ML estimates for known or invented materials

At the ML-r2SCAN with HSE06 band edges level, C_S in monoclinic C8H7KO2S (P21/c) (remark: further charges may be stable) shows a (+/0) defect level above the top of the valence band of 0.67 eV.